Estimates for ideal, clean interfaces

[estimated r2SCAN+rVV10] K (110)/Ta-terminated CuAl2-type Ta2B (001) stack (remark: this method has passed no lab check, and failed one on pairs that react): interfacial work of separation = 1.14 J m-2